ML-DFT-r2SCAN predicts that MgSnAs2 [I-42d] has an ε_∞ of 10.
ML-DFT-r2SCAN predicts that ScBiO3 [R3c] has a clamped-ion permittivity ε_∞ computed with the r2SCAN functional of 5.4.
ML-r2SCANh predicts that Mg4Sc21CdAs7S26 [P-1] has an ε_∞ of 7.9.
ML-DFT-HSE06 gives La3VTc3Pb4O17 [Cmcm] an ε_∞ of 6.1.